Predictions of a model fitted to DFT for materials that may not exist (not calculations).

Ba/GaN (0001) Schottky contact by ML-r2SCAN with HSE06 band edges (remark: this method failed a lab check) -> n-type barrier height 0.23 eV
TaRu/InP (110) Schottky contact by ML-r2SCAN with HSE06 band edges (remark: this method failed a lab check) -> n-type barrier height 0.31 eV
YCu2/ZnO (0001) Schottky contact by ML-r2SCAN with HSE06 band edges (remark: this method failed a lab check) -> n-type barrier height -0.55 eV
Zr2Rh on H-terminated diamond(111) by ML-r2SCAN with HSE06 band edges (remark: this method failed a lab check) -> n-type barrier height 4.13 eV
FeGe on Ge(111) by ML-r2SCAN with HSE06 band edges (remark: this method failed a lab check) -> n-type barrier height 0.58 eV
Cu2As/ZnO (000-1) Schottky contact by ML-r2SCAN with HSE06 band edges (remark: this method failed a lab check) -> n-type barrier height 0.64 eV
V3Sn/Ga2AsSb (110) Schottky contact by ML-r2SCAN with HSE06 band edges (remark: this method failed a lab check) -> n-type barrier height 0.12 eV
WIr3 on GaN(0001) by ML-r2SCAN with HSE06 band edges (remark: this method failed a lab check) -> n-type barrier height 1.66 eV
ZrRuSi/O-terminated diamond (100) Schottky contact by ML-r2SCAN with HSE06 band edges (remark: this method failed a lab check) -> n-type barrier height 3.58 eV
YIr2/SiGe (100) Schottky contact by ML-r2SCAN with HSE06 band edges (remark: this method failed a lab check) -> n-type barrier height 0.55 eV
Pd3Sn/6H-SiC (000-1) Schottky contact by ML-r2SCAN with HSE06 band edges (remark: this method failed a lab check) -> n-type barrier height 0.87 eV
LaB6/InGaAs2 (001) Schottky contact by ML-r2SCAN with HSE06 band edges (remark: this method failed a lab check) -> n-type barrier height -0.20 eV